Learned estimates of DFT results for known or invented materials.

an ML model of a dielectric-dependent hybrid + SOC run on Ba0.5Ca0.5HfO3/PbHf0.25Ge0.75O3 on SrTiO3(001) (remark: this method failed a lab check) finished: valence-band edge of Ba0.5Ca0.5HfO3 above that of PbHf0.25Ge0.75O3 = -1.13 eV
ML-r²SCAN+rVV10 run on Ag(001) on LiTaO3(11−20) (lithium niobate structure) (remark: this method failed a lab check) finished: interfacial work of separation = 0.73 J m-2
ML-r²SCAN+rVV10 with HSE06 band edges run on ordered ZnTe0.25Se0.75 (P-43m, #215), nitrogen at the tellurium position (N_{Te}) (remark: further charges may be stable) finished: ε(0/-1) − E_v = 0.07 eV
ML-HSE06 run on C6H3O4N2Cl (P21/c) finished: high-frequency dielectric constant = 3.05
ML-r2SCAN run on Rh2ZnO4 spinel, neutral oxygen vacancy defect (Vac_{O}), μ_O at the O-rich limit finished: E_form = 3.37 eV
ML-r2SCAN run on Zn3AgAs19Se26 (Immm) finished: bulk resistivity at room temperature = 137 μΩ cm
ML-r2SCAN run on Ga3Hf3C5 (P6_3/mmc, #194), Ga and Hf on each other's sites, charge: 0 finished: swap energy ΔE_swap for two nearby atoms = 3.51 eV
ML-r2SCAN run on ZnRh3CaSi (P4_332, #212) finished: shear modulus G = 59 GPa
ML-r²SCAN+rVV10 run on double-layer WSe2 (remark: this method failed a lab check) finished: work of adhesion = 0.350 J m-2
ML-r2SCAN run on amorphous As55Al39Sr6 oxynitride with 12% N (remark: a learned potential made the glass) finished: estimated bandgap energy with band tails included = 3.07 eV
ML-r2SCAN run on PbAg2Ca2BaO6 (C2/m, #12), (110) facet finished: surface energy γ = 0.69 J m-2
ML-HSE06 run on ordered CuGaTe1.5S0.5 (C2, #5), (20-1) facet, from the bulk band edges finished: ionization potential (IP) = 5.28 eV
ML-HSE06 with spin-orbit coupling where it matters, over all directions run on CaBaSiO4 (Pnma, #62) finished: electron band mass = 0.50 m_e
ML-r²SCAN+rVV10 run on Ba3HfSe5 (Pnma), neutral Hf vacancy, Hf-rich finished: E_form = 6.52 eV
ML-DD-RSH-CAM run on TaBaF7 (Pa-3, #205), tungsten at the tantalum position (W_{Ta}) (remark: further charges may be stable) finished: ε(+1/0) − E_v = 6.33 eV
ML-r2SCAN run on antifluorite Rh2As, (110) facet finished: vacuum work function = 4.74 eV
ML-r²SCAN+rVV10 run on SbPSe3 (C2) finished: shear modulus G = 11.9 GPa
an ML model of a dielectric-dependent hybrid + SOC run on β-(Al0.375Ga0.625)2O3–β-Al0.5In0.25Ga1.25O3 heterointerface on β-Al0.75Ga1.25O3(001) (remark: this method failed a lab check) finished: conduction-band edge of β-Al0.5In0.25Ga1.25O3 above that of β-Al0.75Ga1.25O3 = -0.52 eV
ML-r²SCAN with HSE06 band edges run on HfW2 on AlN(10-10) (remark: this method failed a lab check) finished: Schottky barrier height for electrons = 2.66 eV
ML-r²SCAN+rVV10 with HSE06 band edges run on CsPbCl3 (110) grown on AlP (110) finished: valence-band edge of CsPbCl3 above that of AlP = 0.04 eV
ML-r2SCAN run on NbB2/AlGaN2 (000-1) finished: interfacial energy per unit area (γ_int) = 0.14 J m-2
ML-r²SCAN+rVV10 run on Rh2Ca2Sb (C2/c, #15) finished: bulk modulus = 83 GPa
ML-r2SCAN run on Ca4Ni5Ge6Ir3 (P4mm, #99) finished: estimated bandgap energy = 0.00 eV
ML-r²SCAN+rVV10 run on double-layer B2S3 (remark: this method failed a lab check) finished: work of adhesion = 0.244 J m-2
ML-r2SCAN run on HfIr3/O-terminated diamond (111) finished: interfacial energy per unit area (γ_int) = -2.83 J m-2
ML-DD-RSH-CAM run on Ca3SbP (Pnma, #62), tin at the antimony position (Sn_{Sb}) (remark: further charges may be stable) finished: ε(0/-1) − E_v = 0.80 eV
an ML model of the study of adsorption in HSE06 (starting from r²SCAN's structures) run on HfTi3N (C2/m), (11-2) surface finished: adsorption energy E_ads of CO calculated with the HSE06 hybrid functional = -3.81 eV
ML-HSE06 + SOC run on Al0.0625Ga0.9375As0.0625Sb0.9375–Al0.9375Ga0.0625As0.3125Sb0.6875 heterointerface on GaSb(001) (remark: this method failed a lab check) finished: valence-band edge of Al0.0625Ga0.9375As0.0625Sb0.9375 above that of Al0.9375Ga0.0625As0.3125Sb0.6875 = 0.47 eV
ML-r²SCAN+rVV10 run on Tl2TaH3O3F6 (P-1, #2) finished: estimated bandgap energy = 4.21 eV
ML-r²SCAN with HSE06 band edges run on LuCuB5O10 (Ibam), Mg on Lu's site, in the growth that favours it most (remark: further charges may be stable) finished: formation energy with the Fermi level at midgap = 1.29 eV
ML-r2SCAN run on Sn3TlNb8C4 (P-31m, #162) finished: plasma frequency = 4.12 eV
an ML model of a dielectric-dependent hybrid + SOC run on LaAl0.75Sc0.25O3–K0.5Ag0.5NbO3 heterointerface on LaAl0.75Sc0.25O3(001) (remark: this method failed a lab check) finished: valence-band edge of LaAl0.75Sc0.25O3 above that of K0.5Ag0.5NbO3 = -0.65 eV